Compound	Space group	System	Functional	Remark	Result
HfGd3N4 (110)	Cmmm	-	ML-RPBE	-	E_ad of O using RPBE -1.15 eV
NaLiMg2W2O9	P3	-	ML-HSE06	-	ε(0) 14.1
MgCu2 (100) deposited on rhombohedral BaTiO3 (11-20)	-	-	ML-r2SCAN+rVV10	this method failed a lab check	interfacial work of separation 1.44 J/m2
amorphous La0.47Si0.37Sr0.08Ti0.08O1.69	-	-	ML-r2SCAN	a learned potential made the glass	formation energy per atom -3.42 eV/atom
Bi6MgO8(SeO4)2 (100)	C2	from the bulk band edges	ML-r2SCAN	-	ionization potential 6.28 eV
amorphous Ge64Te13S10Se13	-	-	ML-r2SCAN	a learned potential made the glass	static dielectric constant ε_0 23.8
Cr5Tl2Si (001)	I4/mmm	-	ML-r2SCAN	-	E_ads(F) from r2SCAN -0.80 eV
amorphous Si97Ta3 oxide	-	-	ML-HSE06	a learned potential made the glass	estimated electronic band gap taking tail states into account 6.26 eV
amorphous Te0.5Ge0.24Si0.15Se0.11	-	-	ML-r2SCAN with HSE06's shift	a learned potential made the glass; this method failed a lab check	estimated E_g (Tauc) 0.80 eV
LaSc0.75In0.25O3/KTaO3 heterojunction grown on K0.5Ag0.5TaO3(001)	-	-	an ML model of a dielectric-dependent hybrid+SOC	this method failed a lab check	conduction band step from the first layer to the second layer -2.85 eV
CdSe	Pm-3n	-	ML-r2SCAN+rVV10	-	average electron effective mass 0.133 mₑ
I-42d ZnCN2(110) on F-43m ZnSe(100)	-	-	ML-r2SCAN+rVV10 with HSE06 band edges	-	valence band step from the substrate to the film -1.43 eV
CuI(OH) in bilayer form	-	-	ML-r2SCAN+rVV10	this method failed a lab check	work of adhesion 0.347 J/m2
AlGaAs (56.25% Al)/GaAsP (81.25% P) heterojunction grown on In0.125Ga0.875As(001)	-	-	ML-HSE06+SOC	this method failed a lab check	conduction band step from the first layer to the second layer -0.29 eV
BaY2Cd28Te11Se21	Pmn2_1	-	ML-r2SCAN+rVV10	-	r2SCAN-BTE orientationally averaged lattice thermal conductivity at 300 K in the isotopically pure limit 1.15 W m⁻¹ K⁻¹
1L MoS2 supported on Rh (111)	-	-	ML-r2SCAN+rVV10	-	unrelaxed work of adhesion 1.67 J/m2